Machine-learning estimates, not calculations

{"formula": "LaCd (100)/Rh (110) interface", "xc": "surrogate r²SCAN+rVV10", "work of separation per unit area [J m-2]": 4.68}
{"formula": "Cmcm Zr3AlN(001) on P-3m1 MgI2(01-11)", "xc": "surrogate r²SCAN+rVV10", "remark": "this method failed a lab check: work of separation", "work of separation per unit area [J m-2]": 0.94}
{"formula": "Au (100)/Hf3Al3C5 (0001) interface", "xc": "surrogate r²SCAN+rVV10", "work of separation per unit area [J m-2]": 3.36}
{"formula": "P63/mmc Ti3SiC2(10-12) on P4/nmm TaMoN(001)", "xc": "surrogate r²SCAN+rVV10", "work of separation per unit area [J m-2]": 2.6}
{"formula": "Ta5Si3 (110)/SiO2 (001) (I-42d) interface", "xc": "surrogate r²SCAN+rVV10", "remark": "this method failed a lab check: work of separation", "work of separation per unit area [J m-2]": 2.73}
{"formula": "FeRh (100)/WP2 (111) interface", "xc": "surrogate r²SCAN+rVV10", "work of separation per unit area [J m-2]": 4.09}
{"formula": "Fe (100)/ScRh3 (111) interface", "xc": "surrogate r²SCAN+rVV10", "work of separation per unit area [J m-2]": 4.05}
{"formula": "Zn (0001)/Cr2O3 (01-12) interface", "xc": "surrogate r²SCAN+rVV10", "remark": "this method failed a lab check: work of separation", "work of separation per unit area [J m-2]": 1.1}
{"formula": "ZrGeTe4 (010)/Sr2Sn (001) interface", "xc": "surrogate r²SCAN+rVV10", "work of separation per unit area [J m-2]": 0.96}
{"formula": "SrMg (110)/TiGe2 (111) interface", "xc": "surrogate r²SCAN+rVV10", "work of separation per unit area [J m-2]": 1.9}
{"formula": "AlGaAs2 (100) [zincblende (110)]/BP (110) interface", "xc": "surrogate r²SCAN+rVV10", "work of separation per unit area [J m-2]": 1.51}
{"formula": "W5Si3 (110)/NiAl (110) interface", "xc": "surrogate r²SCAN+rVV10", "work of separation per unit area [J m-2]": 3.69}
{"formula": "P-62m TaN(10-11) on Fm-3m LaN(100)", "xc": "surrogate r²SCAN+rVV10", "remark": "this method failed a lab check: work of separation", "work of separation per unit area [J m-2]": 1.95}
{"formula": "Pd (100)/CrB (021) interface", "xc": "surrogate r²SCAN+rVV10", "work of separation per unit area [J m-2]": 5.85}
{"formula": "Ag (100)/NbAs (103) interface", "xc": "surrogate r²SCAN+rVV10", "work of separation per unit area [J m-2]": 1.7}
{"formula": "TaB2 (10-12)/Ni3S2 (21-31) interface", "xc": "surrogate r²SCAN+rVV10", "work of separation per unit area [J m-2]": 2.48}